Surrogate-model predictions

[ML-estimated HSE06] bixbyite Y2O3, Sn in place of one Y atom beside Si on the O site (remark: shallow levels aren't counted): (+5/+3) level measured from the valence band maximum = 2.09 eV
[ML-r2SCAN] fluorite-type CoSi2, Sc(Si) diffusing via V(Si): migration barrier = 1.96 eV
[ML-HSE06] monoclinic HfO2, Li on Hf's site next to Zr on Hf's site: energy lowering upon pairing, Li_Hf(-3) + Zr_Hf(0) → Li_Hf–Zr_Hf(-3) = 0.09 eV
[ML-estimated HSE06] 4H-SiC, nearest-neighbor pair of a Pt atom occupying a C site and B at a Si site (remark: shallow levels aren't counted): ε(-1/-2) above the valence band maximum = 3.05 eV
[ML-HSE06] monoclinic ZrO2, Ca on Zr's site next to In on Zr's site (remark: shallow levels aren't counted): E(-1/-3) − E_VBM = 1.67 eV
[estimated HSE06] wurtzite GaN, Li substituting for Ga beside Hf on the Ga site (remark: shallow levels aren't counted): +1/0 charge-state transition energy above the VBM = 0.13 eV
[ML-predicted HSE06] HfSiO4 (space group I41/amd), In occupying one Hf site next to one Cd atom in place of a host Hf atom (remark: shallow levels aren't counted): ε(0/-1) referenced to the valence band edge = 0.61 eV
[ML-estimated HSE06] cubic Sc2O3, O vacancy beside a Mn atom occupying a Sc site (remark: shallow levels aren't counted): transition level for +2/+1 relative to the VBM = 2.22 eV
[ML-HSE06] wurtzite AlN, 1NN complex of one Hf atom in place of a host Al atom with a single As atom replacing N: fixed-charge binding energy (q = +3) = -0.79 eV
[surrogate HSE06] bixbyite In2O3 (space group Ia-3), nearest-neighbour configuration of Ga at a site normally held by In and the La_In substitutional defect: binding energy at E_F = the host's own trapped hole's level = 0.28 eV
[ML-HSE06] α-Al2O3, Re on the Al sublattice in the first coordination shell of F occupying one O site: equilibrium binding energy at the conduction band's bottom = 2.21 eV
[ML-predicted HSE06] quartz (SiO2) (space group P3221), nearest-neighbour configuration of Zr occupying one Si site and one Cr atom in an interstitial position: E_B (neutral) = 0.64 eV
[ML-predicted HSE06] fluorite CaF2, interstitial Mn beside a Lu atom occupying a Ca site: binding energy (positive if they attract) (Lu_Ca(+1) + Mn_i(+1) → Lu_Ca–Mn_i(+2)) = -0.28 eV
[ML-r2SCAN] wurtzite BeO, Sr_Be–V_Be complex carrying total charge -2: long-range migration barrier = 2.42 eV
[surrogate r2SCAN] BAs (space group F-43m), migration of interstitial nitrogen, zinc-blende, charge +3: migration barrier = 1.48 eV
[estimated HSE06] quartz-type GeO2, oxygen vacancy beside iron replacing a germanium atom (remark: shallow levels aren't counted): transition level for +1/-1 relative to the VBM = 3.46 eV